A fitted model's guesses for possibly hypothetical materials

Compound	Space group	Functional	Index of refraction (n)
Sb$_{3}$N$_{5}$	No. 15	ML-hybrid DFT (HSE06)	2.6
Tl$_{2}$Se$_{2}$O$_{7}$	No. 1	ML-HSE06, of the electrons alone, at long wavelengths	1.8